A fitted model's guesses for materials that may not exist.

We ran ML-r²SCAN on Ag2Ga4NaCsTe8 [P21/m] and found that its mean lattice thermal conductivity with one isotope of each element at 300 K by the Boltzmann equation in r2SCAN is 0.38 W/(m K).
We ran ML-r²SCAN on LuHfTaN4 [Pnma] (temperature: 300) and found that its mean lattice thermal conductivity with one isotope of each element at 300 K by the Boltzmann equation in r2SCAN is 7.3 W/(m K).
When HgMgTe2 [I-42d] (at 300 kelvin) is calculated with ML-r2SCAN+rVV10, the isotopically pure lattice thermal conductivity is 0.75 W/(m K).
When Ti2Ca2SrH14 [I4/mmm] (at 300 kelvin) is calculated with ML-r²SCAN, the isotopically pure lattice thermal conductivity is 9.6 W/(m K).
When ScSnSbO6 [P42nm] (at 300 kelvin) is calculated with ML-r2SCAN+U, the isotopically pure lattice thermal conductivity is 24.9 W/(m K).
We ran ML-r2SCAN+rVV10 on Sb3SeBr4Cl3 [P3m1] (temperature: 300) and found that its mean lattice thermal conductivity with one isotope of each element at 300 K by the Boltzmann equation in r2SCAN is 0.61 W/(m K).
When NiTeO3·2H2O [P21/c] (at 300 kelvin) is calculated with ML-r2SCAN+U, the isotopically pure lattice thermal conductivity is 3.6 W/(m K).
When Ta2Cs3S11 [P21/c] (at 300 kelvin) is calculated with ML-r2SCAN+rVV10, the isotopically pure lattice thermal conductivity is 0.47 W/(m K).
We ran ML-r²SCAN on RhNpO4 [C2] (temperature: 300) and found that its mean lattice thermal conductivity with one isotope of each element at 300 K by the Boltzmann equation in r2SCAN is 11.6 W/(m K).
When Zn2LaSbO6 [R3] (at 300 kelvin) is calculated with ML-r²SCAN, the isotopically pure lattice thermal conductivity is 2.07 W/(m K).
When UCaBa2O6 [P21/c] is calculated with ML-r²SCAN, the mean lattice thermal conductivity with one isotope of each element at 300 K by the Boltzmann equation in r2SCAN is 1.79 W/(m K).